Estimates, from a fitted model

For each compound: ML-estimated formation enthalpy [eV atom⁻¹]; ML-estimated highest phonon frequency [cm-1]
K₆Ho₂₁S₃₄Cl = -2.26 339
Na₃Ga₃CoAs₂O₁₀ = -1.89 866
diiron trisulfide (Fe₂S₃) = -0.54 409
Ba₂OF₂ (P4₂/nmc, tetragonal) = -3.65 318
NaRb₂LuCl₆ = -2.44 285
Y₅Tl₃ = -0.49 156
Cs₂F₆LiTm = -3.64 472
CaMo₂O₄ (Pnma, orthorhombic) = -2.37 640
HBe₂B₃O₇ = -2.64 2382
PdBr₂O₆ = -0.12 876
Fe₃N₂ = -0.16 665
Ca₃Ni₂Sn₂O₅ = -2.06 624
erbium oxide fluoride (ErOF) = -4.23 525
AuAs4 = 0.01 265
BaCaSi = -0.50 237
Li₂.₈₅K₀.₁₅BN₂ = -0.91 1664
strontium chlorate (Sr(ClO₃)₂) = -0.87 1035
Cd(LiO)₂ (P3̄m1, trigonal) = -1.77 531
PbCa2F6 = -3.56 372
P₅O₆ = -1.86 1147
Co₂CrSi = -0.35 329
cobaltic chloride (CoCl₃) = -0.87 382
Y₅Ni₂ = -0.28 180
Cs4Ta2Hg2P3Cl13 = -1.47 481
Fe₃CrO₆ = -1.88 686
Sr₆PtO₈ = -2.66 533
La₂O₂Bi₂ = -2.37 401
HgAl₂ (P6₃/mmc, hexagonal) = -0.03 234
Ca₂SeO₅ = -2.34 896
CeTaSe3 = -1.49 244
PrAlS₃ = -1.89 445
CeIrO₄ = -2.29 674